Estimates for ideal, clean interfaces

Crystal; Method; Remark; Work of separation [J/m²]
cubic TmN(100) covered by cubic LaSn3(100); estimated r2SCAN+rVV10; this method failed a lab check: work of separation; 1.6
hexagonal ScTe(10-10) covered by cubic Ac(111); estimated r2SCAN+rVV10; -; 1.1
tetragonal CuGaS2(101) covered by cubic Pd(111); estimated r2SCAN+rVV10; this method failed a lab check: work of separation; 1.8
hexagonal Tc(10-10) covered by trigonal ZrTe2(0001); estimated r2SCAN+rVV10; -; 1.6
rhombohedral CaPdF6(11-20) covered by rhombohedral Bi(01-12); estimated r2SCAN+rVV10; this method failed a lab check: work of separation; 1.4
I41md NbP(103) on I-42d AgAlS2(101); estimated r2SCAN+rVV10; this method failed a lab check: work of separation; 1
monoclinic ZrTe3(001) covered by cubic Al(100); estimated r2SCAN+rVV10; -; 0.6
cubic Nb3Te(110) covered by cubic TmMg(110); estimated r2SCAN+rVV10; -; 3.1
rhombohedral Ba2NF(01-12) covered by monoclinic Al2O3(100); estimated r2SCAN+rVV10; -; 0.4
hexagonal Cd(0001) covered by orthorhombic W2C(010); estimated r2SCAN+rVV10; -; 2.4
Nb(110)–NaF(110) interface; estimated r2SCAN+rVV10; this method failed a lab check: a work of adhesion's change between two substrates; 0.9
monoclinic Nb6C5(021) covered by TiSi2(001) (Cmcm); estimated r2SCAN+rVV10; -; 2.9
Ag(111)–Ti-terminated Ti3AlC2(0001) interface; estimated r2SCAN+rVV10; this method has passed no lab check, and failed one on pairs that react; 3.3
hexagonal AlTi4N3(0001) covered by tetragonal Ir3Si(101); estimated r2SCAN+rVV10; -; 6.2
tetragonal CaHCl(001) covered by cubic VRh3(110); estimated r2SCAN+rVV10; this method failed a lab check: work of separation; 0.7
tetragonal Hf3Te2(001) covered by hexagonal Nb2GaC(0001); estimated r2SCAN+rVV10; -; 2
cubic ZrW2(111) covered by cubic Al(100); estimated r2SCAN+rVV10; -; 4.7
P-3m1 Ti2O(01-11) on Pm-3m ScPt3(100); estimated r2SCAN+rVV10; -; 4.4
hexagonal Ti(10-10) covered by cubic HfMo2(111); estimated r2SCAN+rVV10; -; 5.4
Fd-3m LuIr2(110) on Im-3m W(110); estimated r2SCAN+rVV10; -; 5.1
Mg(0001)–Sn-terminated Zr2SnC(0001) interface; estimated r2SCAN+rVV10; this method has passed no lab check, and failed one on pairs that react; 1.8
Pm-3m YB6(110) on Fm-3m Rb2SnCl6(110); estimated r2SCAN+rVV10; this method failed a lab check: work of separation; 1.3
monoclinic GdNbO4(110) covered by cubic Tl2PtCl6(100); estimated r2SCAN+rVV10; -; 0.4
rhombohedral ScCl3(0001) covered by cubic Ta(110); estimated r2SCAN+rVV10; this method failed a lab check: work of separation; 0.4
Pm-3m HoRh(110) on Im-3m V(110); estimated r2SCAN+rVV10; -; 3.8
Co(0001)–Sr-terminated SrZrO3(101) interface; estimated r2SCAN+rVV10; this method failed a lab check: a work of adhesion's change between two substrates; 1.4
tetragonal RuO2(101) covered by trigonal TiSe2(0001); estimated r2SCAN+rVV10; -; 0.4
hexagonal Hf2S(0001) covered by hexagonal CuS(0001); estimated r2SCAN+rVV10; -; 5.2
CuAu(101) on B-ended ScB2(0001) (aluminium diboride structure); estimated r2SCAN+rVV10; this method has passed no lab check, and failed one on pairs that react; 3.4
tetragonal Gd2BiO2(001) covered by trigonal Co2AlSi2(0001); estimated r2SCAN+rVV10; -; 2.4
tetragonal AgTaF6(001) covered by cubic GdSb(100); estimated r2SCAN+rVV10; this method failed a lab check: work of separation; 1.3
Ta(110)–corundum-type Ga2O3(0001) interface; estimated r2SCAN+rVV10; this method failed a lab check: a work of adhesion's change between two substrates; 1.9